Within ML-r2SCAN+rVV10 with HSE06 band edges, 1L-ZrSe₂ on a Zn(101̄0) electrode (remark: this method failed a lab check) is found to have a φBn of 0.26 eV.

Within ML-r2SCAN+rVV10, an Au(001)/LaAlO₃(101̄4) stack (remark: this method failed a lab check) is found to have an ideal work of separation of 0.93 J m-2.

monoclinic K₂RaIn₃AgP₄ [#6] was studied in ML-HSE06, where its estimated band gap Eg equals 0.95 eV.

LaRh₂/AlGaN₂(101̄0) was studied in ML-r2SCAN, where its interfacial energy equals 1.00 J m-2.